Machine-learning estimates, not calculations

With estimated r²SCAN+rVV10, we obtain for Fd-3m YRh2(111) on Fm-3m AgCl(100) (remark: this method failed a lab check: work of separation) a work of separation of 2.43 J/m².
Calculations on cubic MgPd(100) covered by monoclinic CuAl(10-1) with estimated r²SCAN+rVV10 yield a work of separation of 3.57 J/m².
Calculations on B2 TmTl(100) covered by cubic Nb3Sn(100) with estimated r²SCAN+rVV10 yield a work of separation of 3.07 J/m².
With estimated r²SCAN+rVV10, we obtain for bct In(101) covered by tetragonal PdHg(110) a work of separation of 1.76 J/m².